Machine-learning estimates for real and hypothetical materials (not calculations):

Mg0.0625Cd0.125Zn0.8125O/Al0.6875Ga0.3125N on AlN(10−10) by ML-HSE06 with spin–orbit coupling (remark: this method failed a lab check) → Ev(Mg0.0625Cd0.125Zn0.8125O) - Ev(Al0.6875Ga0.3125N) 0.68 eV